# Neural-network predictions for materials that may not exist (not calculations)

According to ML-r2SCAN meta-GGA, Nb5CuB3 (Pmc21) has an interband contribution to ε_2 at 1.25 eV of 31.6.

At the ML-r2SCAN meta-GGA level, CuMg₈ (C2/m) shows an interband contribution to ε_2 at 1.25 eV of 49.1.

At the ML-r2SCAN meta-GGA level, La2Pd3AgAl2 (P3m1) shows an interband contribution to ε_2 at 1.25 eV of 17.0.

At the ML-r2SCAN meta-GGA level, Au₉Ca₂Ge (R3̄m) shows an interband contribution to ε_2 at 1.25 eV of 30.8.

At the ML-r2SCAN meta-GGA level, AsGa₄Sn (C2/m) shows an interband contribution to ε_2 at 1.25 eV of 44.8.

At the ML-r2SCAN meta-GGA level, FeIrMg₂ (P4/mmm) shows an interband contribution to ε_2 at 1.25 eV of 35.4.

At the ML-r2SCAN meta-GGA level, AlIn₄MgNiSr₂ (P6₃/mmc) shows an interband contribution to ε_2 at 1.25 eV of 34.0.

According to ML-r2SCAN meta-GGA, Ag₅AlGaPd (Immm) has an interband contribution to ε_2 at 1.25 eV of 23.5.

According to ML-r2SCAN meta-GGA, GaInIrRh (F4̄3m) has an interband contribution to ε_2 at 1.25 eV of 20.2.

At the ML-r2SCAN meta-GGA level, Nb₂OSc₄ (I4/mmm) shows an interband contribution to ε_2 at 1.25 eV of 29.4.

According to ML-r2SCAN meta-GGA, B₄HoMn₂TmW₂ (I4/mmm) has an interband contribution to ε_2 at 1.25 eV of 28.4.

According to ML-r2SCAN+rVV10, BiSSn₄Te₂ (P2/m) has an interband contribution to ε_2 at 1.25 eV of 52.3.

At the ML-r2SCAN meta-GGA level, CuPdTi₄ (P4/mmm) shows an interband contribution to ε_2 at 1.25 eV of 35.1.

According to ML-r2SCAN meta-GGA, Cu₂NiPSc₄ (R3̄m) has an interband contribution to ε_2 at 1.25 eV of 13.5.

At the ML-r2SCAN meta-GGA level, TiFe2W (Fm-3m) shows an interband contribution to ε_2 at 1.25 eV of 30.5.

At the ML-r2SCAN meta-GGA level, AlCu₂Sc₂ (Fdd2) shows an interband contribution to ε_2 at 1.25 eV of 33.1.